# Machine-learning estimates

ML-r²SCAN+rVV10 run on LaMgZn5InSe8 [Pnma, No. 62] finished: electron effective mass m* = 0.58 mₑ
ML-r²SCAN+rVV10 run on Sr3CeZr2P6 [C2/m] finished: electron effective mass m* = 1.38 mₑ
ML-r2SCAN run on Al2SnO(BO3)2 [R32] finished: electron effective mass m* = 1.31 mₑ
ML-r²SCAN+rVV10 run on Rb4Ce2Gd2Br6O5 [Pmma, No. 51] finished: electron effective mass m* = 5.2 mₑ
ML-r²SCAN+rVV10 run on RbYGeTe3 [P21/m] finished: electron effective mass m* = 0.38 mₑ
ML-r²SCAN+U run on BiCoF6 [P-1, No. 2] finished: electron effective mass m* = 21.5 mₑ
ML-r²SCAN+rVV10 run on CsRb2SrCl5 [P-1, No. 2] finished: electron effective mass m* = 0.46 mₑ
ML-r²SCAN+rVV10 run on AgCuZnSnS4 [P1, No. 1] finished: electron effective mass m* = 0.149 mₑ
ML-r²SCAN+rVV10 run on Cs2TlI5 [I4mm, No. 107] finished: electron effective mass m* = 0.40 mₑ
ML-r²SCAN+U run on Zr7NbO16 [Cm, No. 8] finished: electron effective mass m* = 5.3 mₑ
ML-r²SCAN+rVV10 run on C13H10CdCl2N6 [P-1, No. 2] finished: electron effective mass m* = 6.5 mₑ
ML-r2SCAN run on Sr2BiSbO6 [P21/c] finished: electron effective mass m* = 0.54 mₑ
ML-r²SCAN+rVV10 run on C12H16Br2OS [P-1, No. 2] finished: electron effective mass m* = 5.5 mₑ
ML-r²SCAN, without spin-orbit coupling, over all directions run on BaCdP4O12 [P2_1/c, No. 14] finished: electron effective mass m* = 0.56 mₑ
ML-r²SCAN+rVV10 run on K2YNpSe4 [P4bm, No. 100] finished: electron effective mass m* = 0.51 mₑ
ML-r2SCAN run on Mg3PN [Pnma] finished: electron effective mass m* = 0.40 mₑ
ML-r²SCAN+U run on Ba2MnB6O12 [P21] finished: electron effective mass m* = 0.60 mₑ
ML-r²SCAN+U run on Ca8U4Fe4Te3O21 [Fm-3m] finished: electron effective mass m* = 7.9 mₑ
ML-r2SCAN run on K2HfO3 [Cmcm, No. 63] finished: electron effective mass m* = 0.53 mₑ
ML-r²SCAN+rVV10 run on Tl2SeSF4 [Cmcm, No. 63] finished: electron effective mass m* = 0.59 mₑ
ML-r2SCAN run on Li2Sr2P6O18·8H2O [P-1, No. 2] finished: electron effective mass m* = 0.54 mₑ
ML-r2SCAN run on LaNdZr2O7 [Imma, No. 74] finished: electron effective mass m* = 1.04 mₑ
ML-r²SCAN+U run on Ba3CaCr4P16O48 [P-1, No. 2] finished: electron effective mass m* = 36 mₑ
ML-r2SCAN run on BaGaSnH [R3m] finished: electron effective mass m* = 0.153 mₑ